Rough figures, taken from calculations and perturbed at random

1. rock-salt MgO, substitutional Ti on the Mg site and an extra H atom between lattice sites side by side: approximate HSE06 binding energy (positive if they attract) (Fermi level at mid-gap) -0.35 eV
2. baddeleyite (ZrO2), Ga on Zr's site next to a vacancy of O: approximate HSE06 binding energy (positive if they attract) (Ga_Zr(-1) + v_O(+2) → Ga_Zr–v_O(+1)) 1.37 eV
3. hexagonal GaN, As at a site normally held by N in the first coordination shell of the P_N substitutional defect: approximate HSE06 complex binding energy for total charge 0 -0.45 eV
4. monoclinic HfO2, N at an interstitial site in the first coordination shell of Nb at a site normally held by Hf: approximate HSE06 (remark: Nb_Hf–N_i(-3) can rearrange into a lower defect; Nb_Hf–N_i can rearrange into a lower defect; N_i(-3) can rearrange into a lower defect; the host may rearrange around N_i(-3); N_i can rearrange into a lower defect) binding energy of the -3 complex 0.4 eV
5. zinc-blende GaP (F-43m), complex of a nitrogen atom occupying a phosphorus site and nitrogen in place of one phosphorus atom: approximate HSE06 energy released by the reaction N_P(0) + N_P(0) + e⁻ → N_P–N_P(-1) -0.32 eV
6. bixbyite In2O3, one F atom in an interstitial position next to Mg on the In sublattice: approximate HSE06 (remark: Mg_In–F_i can rearrange into a lower defect; F_i can rearrange into a lower defect) Fermi-level-dependent binding energy at mid-gap -0.32 eV
7. 4H-SiC (P63mc), Cl-on-C substitution next to the N_C substitutional defect: approximate HSE06 (remark: Cl_C–N_C(+4) may not be converged) charge-conserving binding energy for Cl_C(+3) + N_C(+1) → Cl_C–N_C(+4) -1.39 eV
8. zinc-blende CdTe, P at a site normally held by Te immediately neighbouring an empty Te lattice site: approximate HSE06 (remark: the host may rearrange around P_Te–v_Te(-1)) binding energy for P_Te(-1) + v_Te(0) → P_Te–v_Te(-1) 0.28 eV
9. bixbyite Y2O3, nearest-neighbour pair of Al occupying one Y site and one Zr atom in place of a host Y atom: approximate HSE06 binding energy (attraction positive) for Al_Y(+1) + Zr_Y(+1) → Al_Y–Zr_Y(+2) 0.1 eV
10. cubic BN, magnesium at a boron site next to a hydrogen interstitial: approximate HSE06 binding energy (positive if they attract) (Mg_B(0) + H_i(+1) → Mg_B–H_i(+1)) 1.61 eV
11. rutile TiO2, complex of magnesium at a titanium site and a hydrogen atom at an interstitial site: approximate HSE06 (remark: sensitive to the host's soft mode) binding energy, neutral complex from neutral partners 2.73 eV
12. diamond-cubic Ge (Fd-3m), nearest-neighbor pair of a F interstitial and S at a Ge site: approximate HSE06 binding energy (Fermi level at the conduction band's bottom) 0.48 eV
13. HfZrO4 (Pc), Ga on Hf's site next to Ti on Hf's site, an ordered alloy: approximate HSE06 (remark: the host may rearrange around Ga_Hf–Ti_Hf(+1); the host may rearrange around Ga_Hf(+1)) energy gain upon Ga_Hf(+1) + Ti_Hf(0) → Ga_Hf–Ti_Hf(+1) 0.6 eV
14. HfSiO4 (I41/amd), complex of lanthanum on the hafnium site and a titanium atom occupying a hafnium site: approximate HSE06 binding energy (positive if they attract) (between neutral defects) 0.37 eV
15. cubic GaAs, single Ga vacancy directly beside the As monovacancy: approximate HSE06 (remark: v_As can rearrange into a lower defect; v_Ga can rearrange into a lower defect) binding energy associated with v_As(+1) + v_Ga(0) → v_As–v_Ga(+1) 1.97 eV
16. rhombohedral perovskite LaAlO3, V_O-H_i pair: approximate HSE06 (remark: the atom fills the vacancy) binding energy (positive if they attract) (between neutral defects) 3.85 eV
17. alpha-Al2O3, nearest-neighbor pair of substitutional Hf on the Al sublattice and C replacing an Al atom: approximate HSE06 (remark: C_Al–Hf_Al(-3) has rearranged away from the named sites; the host may rearrange around C_Al–Hf_Al(-3); the host may rearrange around C_Al(-3)) energy released by the reaction C_Al(-3) + Hf_Al(0) → C_Al–Hf_Al(-3) 3.25 eV
18. zinc-blende InP, complex of Be in place of one In atom and Mg on the In site: approximate HSE06 pair binding energy for a Fermi level at the conduction band's bottom -0.23 eV
19. β-Ga2O3, nearest-neighbor pair of a Si_Ga substitution and a Ca_Ga substitution: approximate HSE06 binding energy for Ca_Ga(0) + Si_Ga(+1) → Ca_Ga–Si_Ga(+1) 0.17 eV
20. diamond cubic Si, Ga on Si's site next to Pt on Si's site: approximate HSE06 binding energy (positive if they attract) (between neutral defects) 0.62 eV
21. orthorhombic Si2N2O, boron at a silicon site next to the nitrogen vacancy: approximate HSE06 (remark: B_Si–v_N can rearrange into a lower defect; v_N can rearrange into a lower defect) binding energy of the pair in charge state -2 -0.8 eV
22. hexagonal La2O3, Ge_La-O_i pair: approximate HSE06 (remark: some electrons of Ge_La–O_i(-5) may be the host's own; the host may rearrange around Ge_La–O_i(-5)) binding energy (positive if they attract) (Ge_La(-3) + O_i(-2) → Ge_La–O_i(-5)) 0.09 eV
23. InGaZnO4 (P2/m), Al at a site normally held by Ga with an interstitial F atom as its nearest neighbour, an ordered alloy: approximate HSE06 (remark: Al_Ga–F_i can rearrange into a lower defect; F_i can rearrange into a lower defect) equilibrium binding energy at the valence band's top 0.42 eV
24. cubic Sc2O3 (Ia-3), Al_Sc-V_Sc pair: approximate HSE06 (remark: the host may rearrange around Al_Sc–v_Sc(+2); the host may rearrange around v_Sc(+2); a lower state of v_Sc(+2) may be missing) fixed-charge binding energy (q = +2) 0.04 eV